* Fr2Li2AgHg2Cl13 in C2/m, no. 12: ML-r²SCAN+rVV10 formation energy -1.26 eV per atom
* Sb4Te2Se in P-31m, no. 162: ML-r2SCAN meta-GGA formation energy -0.12 eV per atom
* Th6Ir5Ge in C2/m, no. 12: ML-r2SCAN meta-GGA estimated energy gap 0.00 eV
* In0.5625Ga0.4375As0.9375P0.0625/Ga0.8125Al0.1875Sb, coherently strained to (001)-oriented AlSb: ML-HSE06 + spin-orbit coupling (remark: this method failed a lab check) CBO (Al0.1875Ga0.8125Sb − In0.5625Ga0.4375As0.9375P0.0625) 0.92 eV
* Ca2N/H-terminated diamond(100) contact: ML-r²SCAN with HSE06 band edges (remark: this method failed a lab check) Schottky barrier height for electrons 3.75 eV
* SrY8Al3Pt4(02-21) surface in R3m, no. 160: ML-r2SCAN meta-GGA specific surface energy 1.06 J m⁻²
* amorphous Si47Li41B12 oxide: ML-r2SCAN meta-GGA (remark: a learned potential made the glass) static dielectric constant 5.62
* Zr4GaO3 in P63/mmc, no. 194: ML-GGA-PBEsol estimated energy gap 0.00 eV
* amorphous Si-Sr-O-N (cation ratio Si:Sr = 92:8, N/(N+O) = 0.57): ML-r²SCAN+rVV10 (remark: a learned potential made the glass) energy of formation ΔE_f -1.83 eV per atom
* ZrTiNi2Cu2Ga2 in P-4m2: ML-r2SCAN meta-GGA bulk modulus B 160 GPa
* Ti3SnO8 in P-1, no. 2, temperature: 300: ML-r2SCAN meta-GGA r2SCAN-BTE orientationally averaged lattice thermal conductivity at 300 K in the isotopically pure limit 5.0 W/m·K
* Ca0.5Sr0.5SnO3/Ba0.5Pb0.5Hf0.25Ti0.75O3, coherently strained to (001)-oriented PbSnO3: an ML model of a dielectric-dependent hybrid + spin-orbit coupling (remark: this method failed a lab check) VBO (Sr0.5Ca0.5SnO3 − Ba0.5Pb0.5Hf0.25Ti0.75O3) -1.30 eV
* Ca2ZrTiSi2O10 in P-1, no. 2, Li substituting for Ca (Li_Ca): ML-HSE06 hybrid DFT (remark: further charges may be stable) acceptor ionization energy (0/-) 1.13 eV
* amorphous BTiOx (B:Ti = 96:4): ML-r2SCAN meta-GGA (remark: a learned potential made the glass) static dielectric constant 3.81
* Sr3Mo2O9 in C2/c, no. 15: ML-HSE06 hybrid DFT estimated energy gap 3.55 eV
* LiBaAgSiS4 in I-4, no. 82: ML-r²SCAN+rVV10 r2SCAN-BTE orientationally averaged lattice thermal conductivity at 300 K in the isotopically pure limit 1.54 W/m·K
* YTa3N6 in P21/m, no. 11, Na substituting for Y (Na_Y): an ML model of the study of a defect (r²SCAN, against HSE06's band edges) (remark: further charges may be stable) defect formation energy at mid-gap under the most favorable growth conditions 1.99 eV
* amorphous Al0.67Si0.21Y0.12Ox: ML-HSE06 hybrid DFT (remark: a learned potential made the glass) estimated energy gap including band tails 5.46 eV
* Sr4YAl2Sn5 in P-1, no. 2: ML-r2SCAN meta-GGA formation energy -0.63 eV per atom
* FeSn7W8O32 in C2: ML-r2SCAN meta-GGA formation energy -1.98 eV per atom
* ZnTe/Hg0.6875Zn0.3125S0.375Te0.625, coherently strained to (110)-oriented InAs: ML-HSE06 + spin-orbit coupling (remark: this method failed a lab check) CBO (Hg0.6875Zn0.3125S0.375Te0.625 − ZnTe) -1.52 eV
* BIn3/4H-SiC(000-1) contact: ML-r2SCAN meta-GGA interface energy 1.37 J m⁻²
* MgTe/CdS0.125Se0.25Te0.625, coherently strained to (001)-oriented InP: ML-HSE06 + spin-orbit coupling (remark: this method failed a lab check) CBO (CdS0.125Se0.25Te0.625 − MgTe) -1.07 eV
* SrAg2SiS4 in I222, no. 23: ML-r2SCAN meta-GGA estimated energy gap 1.08 eV